Output of a DFT surrogate:

| Formula | Space group | Method | Unscreened Drude ħω_p [eV] |
|---|---|---|---|
| orthorhombic Ga2Zn | No. 74 | ML-r2SCAN meta-GGA | 9.0 |